Machine-learning estimates for real and hypothetical materials:

compound & space group & functional & remark & result \\
\hline
Ca2TaBe5Pd6 & P6/mmm, hexagonal & ML-DFT-r2SCAN & - & bulk modulus 121 GPa \\
AuSn on diamond(001) & - & ML-DFT-r2SCAN & - & interface energy 4.38 J/m² \\
Mo(110) on AlN(10−10) & - & ML-r2SCAN+rVV10 with HSE06 band edges & - & electron barrier 2.79 eV \\
amorphous Ti28.8La5.5O65.8 & - & ML-r2SCAN with HSE06's shift & a learned potential made the glass; this method failed a lab check & estimated Tauc gap 4.12 eV \\